Approximate values from a learned model for known or invented materials (not simulated directly)

ML-r²SCAN run on Zr₁₀In₆Ni (P3̄1m), (112̄0)-oriented surface finished: electron work function = 4.2 eV
ML-r²SCAN run on Ca₂ScInS₅ (Cmc2₁) finished: optical dielectric constant = 6.0
ML-r²SCAN run on Sc₃Ti₇N₈ (I4/m) finished: K_0 = 219 GPa
ML-r2SCAN+rVV10 run on amorphous Ge58As8Se24S10 (remark: a learned potential made the glass) finished: volumetric mass density = 4.7 g/cm3
ML-r2SCAN with HSE06 band edges run on Cd₄BeS₅ (R3m), S on the Be site (S_Be) (remark: further charges may be stable) finished: ε(1+/0) − E_v = 0.6 eV
ML-r²SCAN run on ErAs on diamond(110) finished: γ_int = 4.6 J/m^2
ML-r²SCAN run on TmRu₂Ge₂ (I4/mmm), neutral missing Ru atom (V_Ru), ruthenium-rich environment finished: formation energy = 1.3 eV
ML-r²SCAN run on Na₃Cr₂AsO₉ (Pnma) finished: K_0 = 51 GPa